A fitted model's guesses for known or invented materials (not first-principles results):

[ML-r²SCAN+rVV10 with HSE06 band edges] Fd3̄m Gd₂Ti₂O₇ (110)/Fd3̄m Si (100) interface, lattice match 2 (remark: 4f levels left out): valence-band edge of Gd₂Ti₂O₇ above that of Si = -3.37 eV
[ML-r²SCAN+rVV10 with HSE06 band edges] Ia3̄ Sc₂O₃ (110)/I4/mmm Tb₂O₂Te (103) interface (remark: 4f levels left out): valence-band edge of Sc₂O₃ above that of Tb₂O₂Te = -2.99 eV
[ML-r²SCAN+rVV10 with HSE06 band edges] Pnma CaSnO3(001) on P-3m1 BaMg2Bi2(10-11): valence-band edge of CaSnO₃ above that of BaMg₂Bi₂ = -4.01 eV
[ML-r²SCAN+rVV10 with HSE06 band edges] R3̄m BaTiF₆ (011̄2)/P31c Si₃N₄ (101̄0) interface: valence-band edge of BaTiF₆ above that of Si₃N₄ = -4.22 eV
[ML-r²SCAN+rVV10 with HSE06 band edges] Fm-3m PbS(110) on I-42d CdGeAs2(101): valence-band edge of PbS above that of CdGeAs₂ = -0.09 eV
[ML-r²SCAN+rVV10 with HSE06 band edges] Fm3̄m RbF (100)/F4̄3m ZnSe (110) interface: valence-band edge of RbF above that of ZnSe = -2.24 eV
[ML-r²SCAN+rVV10 with HSE06 band edges] Fm3̄m Xe (111)/Fm3̄m CaO (100) interface: valence-band edge of Xe above that of CaO = -3.17 eV
[ML-r²SCAN+rVV10 with HSE06 band edges] R3̄m LaSb₅O₁₂ (101̄4)/P3̄m1 Ba₃MgNb₂O₉ (0001) interface: valence-band edge of LaSb₅O₁₂ above that of Ba₃MgNb₂O₉ = -0.47 eV